Output of a DFT surrogate (not simulated directly).

| Crystal | Method | Remark | Result |
|---|---|---|---|
| interface of β-AlIn<sub>x</sub>Ga<sub>1−x</sub>O<sub>3</sub> (x = 0.25) with β-Al<sub>1.25</sub>In<sub>0.25</sub>Ga<sub>0.5</sub>O<sub>3</sub> grown on β-Ga<sub>2</sub>O<sub>3</sub>(010) | an ML model of a dielectric-dependent hybrid + SOC | this method failed a lab check | valence band step from β-Al<sub>1.25</sub>In<sub>0.25</sub>Ga<sub>0.5</sub>O<sub>3</sub> to β-AlIn<sub>0.25</sub>Ga<sub>0.75</sub>O<sub>3</sub> 0.06 eV |
| interface of K<sub>0.5</sub>Na<sub>0.5</sub>Ta<sub>0.75</sub>Nb<sub>0.25</sub>O<sub>3</sub> with AgTaO<sub>3</sub> grown on KNbO<sub>3</sub>(001) | an ML model of a dielectric-dependent hybrid + SOC | this method failed a lab check | valence band step from AgTaO<sub>3</sub> to K<sub>0.5</sub>Na<sub>0.5</sub>Ta<sub>0.75</sub>Nb<sub>0.25</sub>O<sub>3</sub> -0.56 eV |
| interface of KNb<sub>x</sub>Sb<sub>1−x</sub>O<sub>3</sub> (x = 0.5) with PbHf<sub>x</sub>Ti<sub>1−x</sub>O<sub>3</sub> (x = 0.25) grown on Ba<sub>0.5</sub>Pb<sub>0.5</sub>Hf<sub>0.25</sub>Sn<sub>0.75</sub>O<sub>3</sub>(001) | an ML model of a dielectric-dependent hybrid + SOC | this method failed a lab check | valence band step from PbHf<sub>0.25</sub>Ti<sub>0.75</sub>O<sub>3</sub> to KNb<sub>0.5</sub>Sb<sub>0.5</sub>O<sub>3</sub> -1.00 eV |
| Pb0.5Sr0.5TiO3/BiSc0.25Al0.75O3 heterojunction, strained to SrTiO3 (001) | an ML model of a dielectric-dependent hybrid + SOC | this method failed a lab check | valence band step from BiAl<sub>0.75</sub>Sc<sub>0.25</sub>O<sub>3</sub> to Sr<sub>0.5</sub>Pb<sub>0.5</sub>TiO<sub>3</sub> 0.42 eV |
| Ca0.5Pb0.5GeO3/Ba0.5Sr0.5TiO3 on CaSnO3(001) | an ML model of a dielectric-dependent hybrid + SOC | this method failed a lab check | valence band step from Ba<sub>0.5</sub>Sr<sub>0.5</sub>TiO<sub>3</sub> to Ca<sub>0.5</sub>Pb<sub>0.5</sub>GeO<sub>3</sub> 0.62 eV |
| interface of β-Al<sub>0.5</sub>In<sub>0.25</sub>Ga<sub>1.25</sub>O<sub>3</sub> with β-(Al<sub>x</sub>Ga<sub>1−x</sub>)<sub>2</sub>O<sub>3</sub> (x = 0.25) grown on β-In<sub>2</sub>O<sub>3</sub>(001) | an ML model of a dielectric-dependent hybrid + SOC | this method failed a lab check | valence band step from β-Al<sub>0.5</sub>Ga<sub>1.5</sub>O<sub>3</sub> to β-Al<sub>0.5</sub>In<sub>0.25</sub>Ga<sub>1.25</sub>O<sub>3</sub> 0.06 eV |
| interface of SrSnO<sub>3</sub> with LaAl<sub>x</sub>Sc<sub>1−x</sub>O<sub>3</sub> (x = 0.25) grown on SrHfO<sub>3</sub>(001) | an ML model of a dielectric-dependent hybrid + SOC | this method failed a lab check | valence band step from LaAl<sub>0.25</sub>Sc<sub>0.75</sub>O<sub>3</sub> to SrSnO<sub>3</sub> -0.65 eV |
| interface of β-Al<sub>1.25</sub>In<sub>0.25</sub>Ga<sub>0.5</sub>O<sub>3</sub> with β-Al<sub>0.5</sub>In<sub>0.25</sub>Ga<sub>1.25</sub>O<sub>3</sub> grown on β-In<sub>0.25</sub>Ga<sub>1.75</sub>O<sub>3</sub>(001) | an ML model of a dielectric-dependent hybrid + SOC | this method failed a lab check | valence band step from β-Al<sub>0.5</sub>In<sub>0.25</sub>Ga<sub>1.25</sub>O<sub>3</sub> to β-Al<sub>1.25</sub>In<sub>0.25</sub>Ga<sub>0.5</sub>O<sub>3</sub> -0.27 eV |
| interface of BiScO<sub>3</sub> with CaZr<sub>x</sub>Ti<sub>1−x</sub>O<sub>3</sub> (x = 0.5) grown on AgTaO<sub>3</sub>(001) | an ML model of a dielectric-dependent hybrid + SOC | this method failed a lab check | valence band step from CaZr<sub>0.5</sub>Ti<sub>0.5</sub>O<sub>3</sub> to BiScO<sub>3</sub> 1.16 eV |
| interface of β-(Al<sub>x</sub>Ga<sub>1−x</sub>)<sub>2</sub>O<sub>3</sub> (x = 0.125) with β-Ga<sub>2</sub>O<sub>3</sub> grown on β-AlIn<sub>0.25</sub>Ga<sub>0.75</sub>O<sub>3</sub>(001) | an ML model of a dielectric-dependent hybrid + SOC | this method failed a lab check | valence band step from β-Ga<sub>2</sub>O<sub>3</sub> to β-Al<sub>0.25</sub>Ga<sub>1.75</sub>O<sub>3</sub> 0.00 eV |
| interface of SrHfO<sub>3</sub> with BiLuO<sub>3</sub> grown on SrZr<sub>0.75</sub>Ti<sub>0.25</sub>O<sub>3</sub>(001) | an ML model of a dielectric-dependent hybrid + SOC | this method failed a lab check | valence band step from BiLuO<sub>3</sub> to SrHfO<sub>3</sub> -1.47 eV |
| YScO3/PbTiO3 on PbSnO3(001) | an ML model of a dielectric-dependent hybrid + SOC | this method failed a lab check | valence band step from PbTiO<sub>3</sub> to YScO<sub>3</sub> -1.08 eV |